Neural-network predictions for real and hypothetical materials (not calculations)

## AlBa4GaPa2Te12 (#160)
ML-r2SCAN results
ε(0): 19.3

## amorphous Ta55As32Mg13 oxide
ML-r2SCAN results
remark: a learned potential made the glass
predicted electronic band gap taking tail states into account: 3.59 eV

## Sc5AsSe3S3 (P21/c), S on Sc's site
ML-HSE06 results
remark: further charges may be stable
trap level E_t − E_v (0/-): 0.49 eV

## La2Sb/Si(111) Schottky contact
ML-r2SCAN results
γ_int: -0.09 J/m^2